As for Li4Be3P3FS12 [P-43n], its ML-estimated thermal conductivity κ is 1.4 W/(m K).
Worth remembering: Li2ZrMoO6 has an ML-estimated thermal conductivity of 3.4 W m⁻¹ K⁻¹.
Ru₂CaBaC₃O₉ has an ML-estimated total thermal conductivity of approximately 2.6 W/m·K.
-- ML-estimated thermal conductivity of PtBr (platinum monobromide) (F4̄3m) is 15.1 W/(m K)
If I recall correctly, SmO₂H has an ML-estimated coefficient of thermal conductivity of 2.1 W m⁻¹ K⁻¹.
The ML-estimated thermal conductivity of Zn₆Ta₃Ge (P6₃22) equals 8.4 W/(m K).
"Sm6CdSe2","ML-estimated total thermal conductivity","4.52 W m⁻¹ K⁻¹"
We note that ZrGe (zirconium monogermanide) has an ML-estimated room-temperature thermal conductivity of 16.8 W/mK.
- Rb4PbCl6: ML-estimated thermal conductivity ~ 0.385 W/(m K)
Hi all, just a reminder that the ML-estimated thermal conductivity of FeSiTe₃ is 0.94 W/(m K).
Q: What is the ML-estimated thermal conductivity λ of K2HfAg2S4?
A: 0.0053 W/(cm K).
Dy₂Ho₂Er₂Si₆O₂₁ has an ML-estimated thermal conductivity of 4.2 W/m·K at room temperature.
Keep in mind that the ML-estimated thermal conductivity of Mn₂Gd₃Sb₃O₁₄ is 11.9 W/(m K).
CdGeS₃ (C2/m) (ML-estimated thermal conductivity k: 1.58 W m⁻¹ K⁻¹)
<!-- As2Se5I14 ML-estimated thermal conductivity: 0.66 W/(m K) -->